{"formula": "VCrGe₂(011) slab", "sg": "Pnma", "xc": "ML-BEEF-vdW, on RPBE's structures", "H adsorption energy (BEEF-vdW) [eV]": -0.21}
{"formula": "Ba₄Ag₃Si₂₀(112̄0) slab", "sg": "R3c", "xc": "an ML model of the study of adsorption in HSE06+D4 (starting from r²SCAN's structures)", "H adsorption energy (HSE06+D4) [eV]": -0.77}
{"formula": "Zr₁₅MoN₁₆(211) slab", "sg": "Im3̄m", "xc": "an ML model of the study of adsorption in HSE06+D4 (starting from r²SCAN's structures)", "H adsorption energy (HSE06+D4) [eV]": -1.29}
{"formula": "TaNbN2", "sg": "R-3m", "case": "(10-14) surface", "xc": "an ML model of the study of adsorption in HSE06+D4 (starting from r²SCAN's structures)", "H adsorption energy (HSE06+D4) [eV]": -0.51}
{"formula": "ferrous oxide (FeO)", "sg": "Cmcm", "case": "(111) surface", "xc": "ML-RPBE", "energy of adsorption of CO (GGA-RPBE) [eV]": -0.75}
{"formula": "CrGe₃Pb₂O₈(201̄) slab", "sg": "C2/c", "xc": "ML-RPBE", "energy of adsorption of OH (GGA-RPBE) [eV]": -0.20}
{"formula": "NiPt", "sg": "Pm-3m", "case": "(110) surface", "xc": "ML-RPBE", "E_ads(H) from RPBE [eV]": -0.34}
{"formula": "Co₂PtAl(110) slab", "sg": "Fm3̄m", "xc": "ML-RPBE", "E_ads(S) from RPBE [eV]": -1.73}